Properties predicted by machine learning for materials that may not exist:

crystal	space group	system	method	remark	result
RhSb/Al2O3 interface	-	-	ML-r²SCAN	a learned potential made the glass	W_sep (unrelaxed) 0.12 J/m2
tetragonal ordered Ga0.5Al0.5Sb	I-42d, no. 122	substitutional Mg on the Ga site (MgGa)	ML-HSE	further charges may be stable	charge-state transition level (0/-) referenced to the VBM 0.01 eV
tetragonal AuAlTe2	I-42d, no. 122	-	ML-r²SCAN+rVV10	-	bulk elastic modulus 58 GPa
SiSn (Sn fraction 0.0625)/Si0.34375Ge0.5625Sn0.09375 heterojunction grown on Si0.75Ge0.25(001)	-	-	ML-HSE06+SOC	this method failed a lab check	valence band step from Si0.34375Ge0.5625Sn0.09375 to Si0.9375Sn0.0625 -0.66 eV
rhombohedral ordered Ta0.5Nb0.5Ag7S6	R-3c, no. 167	-	ML-r²SCAN	-	mh* 0.96 m_0
trigonal RaFeO2	P3_121, no. 152	-	ML-r²SCAN+U	-	shear modulus of elasticity 31.6 GPa
R-3m KNdS2(0001) on P213 FeSi(110)	-	-	ML-r²SCAN+rVV10	this method failed a lab check	W_sep 0.36 J/m2
amorphous Fe0.46P0.32W0.13Co0.09	-	-	ML-r²SCAN	a learned potential made the glass	mass density 8.80 g cm⁻³